Estimated by a model fitted to DFT

Calculations on the +3 state of In interstitial in SiC (space group P63mc) (4H) with surrogate r2SCAN yield a kinetic barrier to long-range diffusion of 2.14 eV.
Calculations on interstitial Ta [-1] in Ge (diamond-cubic) with ML-r2SCAN yield a long-range migration barrier of 1.63 eV.
Calculations on interstitial Al atoms in the -1 charge state in Y2O3 (bixbyite) with ML-r2SCAN yield a migration barrier of 1.49 eV.